{"formula": "Pt in Au at 500 K", "xc": "ML-r2SCAN", "free energy of segregation to grain boundaries [eV]": -0.06}
{"formula": "Si0.65625Ge0.3125Sn0.03125/Si on Si0.875Ge0.125(001)", "xc": "ML-HSE06 + SOC", "remark": "this method failed a lab check", "electron barrier from the first layer into the second [eV]": -0.17}
{"formula": "Be2Cd4Mo2S3O9", "sg": "P1", "xc": "ML-r²SCAN+U", "formation energy [eV per atom]": -1.73}
{"formula": "CaFeAsO5", "sg": "P-1", "case": "(1 1 1) surface plane, from the bulk band edges", "xc": "ML-HSE06", "ionization energy [eV]": 8.03}
{"formula": "YInAl", "sg": "P-6m2", "xc": "ML-r2SCAN", "predicted band gap [eV]": 0.00}
{"formula": "CsMoS2", "sg": "P63/mmc", "xc": "ML-r²SCAN+rVV10", "predicted band gap [eV]": 0.87}
{"formula": "a-Ge0.09As0.37Se0.54", "xc": "ML-r2SCAN", "remark": "a learned potential made the glass", "static dielectric constant": 10.5}
{"formula": "ScGa7", "sg": "C2/m", "xc": "ML-r2SCAN", "formation energy [eV per atom]": -0.15}
{"formula": "NiTeO3", "sg": "C2/m", "xc": "ML-r²SCAN+rVV10", "shear modulus [GPa]": 32.5}
{"formula": "amorphous Co58Nb26Ta16", "xc": "ML-r2SCAN", "remark": "a learned potential made the glass; the modulus is about 15% above a fully relaxed glass's", "Young's modulus [GPa]": 151}
{"formula": "Fe0.59Co0.24P0.17 amorphous alloy", "xc": "ML-r2SCAN", "remark": "a learned potential made the glass", "formation energy [eV/atom]": -0.09}
{"formula": "film of Cr3Si on AlGaN2(10-10)", "xc": "ML-r2SCAN", "interface energy [J/m²]": 2.70}
{"formula": "crystalline TiZr/a-Al2O3 gate stack, interfacial oxygen 2 nm⁻²", "xc": "ML-r2SCAN", "remark": "a learned potential made the glass; this method failed a lab check", "effective work function [eV]": 3.60}
{"formula": "Fm-3m HgF2(100) on I4/mcm TlGaSe2(110)", "xc": "ML-r²SCAN+rVV10", "remark": "this method failed a lab check", "work of separation [J/m²]": 0.94}
{"formula": "MnSe3", "sg": "P-421m", "case": "(1 0 1) surface plane, from the bulk band edges", "xc": "ML-r²SCAN+rVV10", "ionization energy [eV]": 5.39}
{"formula": "Ni13Ir3", "sg": "P4/mmm", "xc": "ML-r2SCAN", "formation energy [eV per atom]": 0.04}